1. rhombohedral Ga2S3 (R3m): ML-DFT-HSE06 predicted band gap 2.37 eV
2. K3MoO3(PO4) (C2/m): ML-DFT-HSE06 predicted band gap 4.96 eV
3. Sr2SiAs4 (I-42d): ML-DFT-HSE06 predicted band gap 1.20 eV
4. monoclinic AcGeO5Sc (C2/c): ML-DFT-HSE06 predicted band gap 5.39 eV
5. CrCo3As4 (Pm): ML-DFT-HSE06 predicted band gap 0.00 eV
6. trigonal Ba3Hf2InO9 (P-3m1): ML-DFT-HSE06 predicted band gap 0.00 eV
7. orthorhombic Al4AuBa3 (Pmmn): ML-DFT-HSE06 predicted band gap 0.00 eV
8. monoclinic CO9RaTi3 (Cm): ML-G0W0 with spin-orbit coupling predicted band gap 4.40 eV
9. monoclinic F10Ge2NbV (Pm): ML-DFT-HSE06 predicted band gap 2.15 eV
10. CaGa2Si2 (P-3m1): ML-DFT-HSE06 predicted band gap 0.00 eV
11. AgGaTe2 (P21/c): ML-DFT-HSE06 predicted band gap 1.20 eV
12. rhombohedral Al4In2Mn2NiO12 (R-3): ML-DFT-HSE06 predicted band gap 3.12 eV
13. LiSi3BO8 (P-1): ML-DFT-HSE06 predicted band gap 7.65 eV
14. triclinic Al2Mg3Se8 (P-1): ML-G0W0 from HSE06 with spin-orbit coupling predicted band gap 2.74 eV
15. tetragonal As3AuCa4 (P-4m2): ML-DFT-HSE06 predicted band gap 0.80 eV
16. triclinic La3O11TeVY (P-1): ML-DFT-HSE06 predicted band gap 2.71 eV
17. trigonal Mg12Se23 (P3): ML-DFT-HSE06 predicted band gap 2.13 eV
18. hexagonal BiInNb3 (P-6m2): ML-DFT-HSE06 predicted band gap 0.00 eV
19. monoclinic Mo2O5Sr2 (C2/c): ML-DFT-HSE06 predicted band gap 1.65 eV
20. CsAu(SO4)2 (P21/c): ML-DD-RSH-CAM with spin-orbit coupling predicted band gap 6.16 eV
21. triclinic Ag4CuSe4 (P1): ML-DFT-HSE06 predicted band gap 0.00 eV
22. triclinic Cl2PdS (P-1): ML-DFT-HSE06 predicted band gap 2.49 eV
23. monoclinic BaCd2O4Rb2 (C2/m): ML-DFT-HSE06 predicted band gap 2.58 eV
24. Be5PtTe6 (P42/mmc): ML-DFT-HSE06 predicted band gap 1.42 eV